Learned estimates of DFT results for possibly hypothetical materials (not simulated directly).

Calculations on a fluorine vacancy in HgWO₃F₂ (space group #11) with ML-HSE06 (remark: further charges may be stable) yield an ε(-/0) − Ev of 4.01 eV.
Calculations on Mg on Ga's site in Ga4SbAs3 (space group P-43m) with ML-DD-RSH-CAM (remark: further charges may be stable) yield an ε(-/0) − Ev of 0.01 eV.
Calculations on a carbon-for-nitrogen substitution in SiN₂ (space group #55) with ML-HSE06 (remark: further charges may be stable) yield an ε(-/0) − Ev of 1.20 eV.
With ML-r2SCAN with HSE06 band edges, we obtain for Mn on Cu's site in CuMnYS3 (space group P212121) (remark: further charges may be stable) an ε(-/0) − Ev of 2.40 eV.
With ML-HSE06, we obtain for a nitrogen-for-antimony substitution in SrMgSbF (space group #129) (remark: further charges may be stable) an ε(-/0) − Ev of 1.82 eV.
Calculations on a lithium-for-calcium substitution in SrCa₅O₆ (space group #12) with ML-r2SCAN with HSE06 band edges (remark: further charges may be stable) yield an ε(-/0) − Ev of 0.90 eV.
Calculations on a magnesium-for-gallium substitution in ordered In₀.₂₅Ga₀.₇₅P (space group #215) with ML-r2SCAN with HSE06 band edges (remark: further charges may be stable) yield an ε(-/0) − Ev of 0.05 eV.
Calculations on an aluminum-on-silicon antisite defect in Ca₂Al₄Si₅O₁₈ (space group #66) with ML-HSE06 (remark: further charges may be stable) yield an ε(-/0) − Ev of 1.18 eV.
Calculations on a selenium vacancy in Li₇BiSe₂ (space group #139) with ML-HSE06 (remark: further charges may be stable) yield an ε(-/0) − Ev of 1.82 eV.
With ML-r2SCAN with HSE06 band edges, we obtain for an antimony-for-tin substitution in Ba₄Sn₃O₁₀ (space group #139) (remark: further charges may be stable) an ε(-/0) − Ev of 3.36 eV.
With ML-r2SCAN with HSE06 band edges, we obtain for a gallium vacancy in ordered Ga₀.₅Al₀.₅N (space group #156) (remark: further charges may be stable) an ε(-/0) − Ev of 1.72 eV.
Calculations on a nickel-for-tin substitution in ordered Sn₀.₇₅Ge₀.₂₅O₂ (space group #71) with ML-r2SCAN with HSE06 band edges (remark: further charges may be stable) yield an ε(-/0) − Ev of 1.77 eV.
Calculations on a sulfur-for-fluorine substitution in Ba₃NF₃ (space group #11) with ML-r2SCAN with HSE06 band edges (remark: further charges may be stable) yield an ε(-/0) − Ev of 0.65 eV.
Calculations on a bromine-for-selenium substitution in CuP₂Se (space group #61) with ML-HSE06 (remark: further charges may be stable) yield an ε(-/0) − Ev of 0.78 eV.
Calculations on a rubidium vacancy in RbAuTeSe₃ (space group #11) with ML-r2SCAN+rVV10 with HSE06 band edges (remark: further charges may be stable) yield an ε(-/0) − Ev of 0.08 eV.
With ML-r2SCAN with HSE06 band edges, we obtain for a nickel-for-magnesium substitution in Mg₂GeSnP₄ (space group #82) (remark: further charges may be stable) an ε(-/0) − Ev of 1.37 eV.
Calculations on Ti on Ta's site in LiTa3O8 (space group C2/c) with ML-DD-RSH-CAM (remark: further charges may be stable) yield an ε(-/0) − Ev of 1.81 eV.
With ML-r2SCAN with HSE06 band edges, we obtain for a fluorine self-interstitial in Zn₂NF (space group #141) (remark: further charges may be stable) an ε(-/0) − Ev of 0.71 eV.
Calculations on Ge on As's site in KInAs (space group C2/m) with ML-HSE06 (remark: further charges may be stable) yield an ε(-/0) − Ev of 0.27 eV.
Calculations on a zirconium-for-lanthanum substitution in CsLa(CO₃)₂ (space group #15) with ML-HSE06 (remark: further charges may be stable) yield an ε(-/0) − Ev of 5.75 eV.
With ML-r2SCAN with HSE06 band edges, we obtain for Nb on Hf's site in HfO2 (space group P21/c) (remark: further charges may be stable) an ε(-/0) − Ev of 4.34 eV.
Calculations on a magnesium-for-indium substitution in BiInS₃ (space group #62) with ML-r2SCAN+rVV10 with HSE06 band edges (remark: further charges may be stable) yield an ε(-/0) − Ev of 0.26 eV.
With ML-HSE06, we obtain for an oxygen vacancy in PbMg₄Ti₅O₁₆ (space group #8) (remark: further charges may be stable) an ε(-/0) − Ev of 3.37 eV.
With ML-HSE06, we obtain for a niobium vacancy in KNbN₂ (space group #212) (remark: further charges may be stable) an ε(-/0) − Ev of 2.08 eV.
With ML-r²SCAN, we obtain for Mg on Fe's site in Fe2O3 (space group Ia-3) (remark: further charges may be stable) an ε(-/0) − Ev of 0.58 eV.
Calculations on an oxygen vacancy in Ba₃AuO₄ (space group #65) with ML-r2SCAN with HSE06 band edges (remark: further charges may be stable) yield an ε(-/0) − Ev of 1.58 eV.
Calculations on a nitrogen-for-tellurium substitution in K₂CaCeTe₄ (space group #10) with ML-r2SCAN with HSE06 band edges (remark: further charges may be stable) yield an ε(-/0) − Ev of 0.44 eV.
Calculations on a beryllium-for-boron substitution in B₄SiO₈ (space group #12) with ML-r2SCAN with HSE06 band edges (remark: further charges may be stable) yield an ε(-/0) − Ev of 1.84 eV.
Calculations on C on O's site in Ba8Am8O19 (space group Cm) with ML-HSE06 (remark: further charges may be stable) yield an ε(-/0) − Ev of 0.65 eV.
Calculations on a germanium-for-arsenic substitution in monoclinic ZnAs₂ with ML-r2SCAN with HSE06 band edges (remark: further charges may be stable) yield an ε(-/0) − Ev of 0.11 eV.
With ML-HSE06, we obtain for Cs on Al's site in Cs3Al3OSe4S (space group P-1) (remark: further charges may be stable) an ε(-/0) − Ev of 1.37 eV.
With ML-DD-RSH-CAM, we obtain for a lithium-for-strontium substitution in Sr₃Al₂P₄ (space group #7) (remark: further charges may be stable) an ε(-/0) − Ev of 0.17 eV.